Surrogate-model predictions

| formula | space group | system | functional | remark | result |
|---|---|---|---|---|---|
| 2H-WSe2 | P63/mmc | Ba on W's site next to Cl on Se's site | estimated HSE | - | binding energy of the complex (EF at the VBM, energy released on pairing) 1.01 eV |
| 4H-silicon carbide | - | vacancy-mediated barium diffusion on the carbon sublattice, charge state 0 | surrogate HSE | - | migration barrier 5.61 eV |
| sinoite (disilicon dinitride oxide) | - | chlorine-potassium pair (Cl_N–K_i) | ML-estimated HSE | shallow levels aren't counted | transition level ε(-/+) measured from the VBM 4.75 eV |
| beta-silicon nitride | - | hafnium-iron pair (Hf_Si–Fe_i) | estimated HSE | - | binding energy of the complex (EF at the VBM, energy released on pairing) 0.38 eV |
| CuAu-I ordered In0.5Ga0.5As | P-4m2, No. 115 | chlorine-titanium pair (Cl_As–Ti_Ga), ordered alloy | ML-HSE | shallow levels aren't counted | transition level ε(+/3+) measured down from the CBM 0.49 eV |
| wurtzite GaN | P63mc | interstitial H next to interstitial Li | ML-estimated HSE | - | binding energy of the complex (H_i[+] + Li_i[+] → (H_i–Li_i)[2+], energy released on pairing) -0.23 eV |
| AlN (aluminum nitride) | - | diffusion of interstitial manganese, charge state +1 | estimated r²SCAN | - | migration barrier 2.51 eV |
| low quartz (silica) | - | nitrogen-nitrogen pair (N_O–N_i) | estimated HSE | - | binding energy of the complex (N_O[-] + N_i[-] → (N_O–N_i)[2-], energy released on pairing) -0.83 eV |
| AlAs (aluminum arsenide) | - | diffusion of interstitial tin, charge state +1 | surrogate r²SCAN | - | migration barrier 1.15 eV |
| monoclinic gallium oxide | - | selenium-gallium pair (Se_O–Ga_i) | ML-estimated HSE | shallow levels aren't counted | transition level ε(+/3+) measured from the VBM 3.58 eV |
| monoclinic zirconia | - | barium-strontium pair (Ba_Zr–Sr_Zr) | ML-HSE | - | binding energy of the complex (Ba_Zr[0] + Sr_Zr[2-] → (Ba_Zr–Sr_Zr)[2-], energy released on pairing) 0.93 eV |
| InP (indium phosphide) | - | rhenium-zinc pair (Re_In–Zn_In) | ML-predicted HSE | - | binding energy of the complex (neutral pair from neutral constituents, energy released on pairing) 1.35 eV |
| 2H-molybdenum disulfide | P63/mmc, No. 194 | calcium-germanium pair (Ca_Mo–Ge_Mo) | surrogate HSE | - | binding energy of the complex (neutral pair from neutral constituents, energy released on pairing) 0.78 eV |
| rhombohedral lanthanum aluminate | - | manganese-antimony pair (Mn_La–Sb_La) | estimated HSE | - | binding energy of the complex (Mn_La[-] + Sb_La[-] → (Mn_La–Sb_La)[2-], energy released on pairing) 0.51 eV |
| GaSb (gallium antimonide) | - | diffusion of interstitial palladium, charge state +1 | surrogate HSE | - | migration barrier 0.24 eV |
| ordered Hf0.5Zr0.5O2 | Pc, No. 7 | indium-vacancy pair (In_Zr–V_Hf), ordered alloy | surrogate HSE | shallow levels aren't counted | transition level ε(0/+) measured from the VBM 0.74 eV |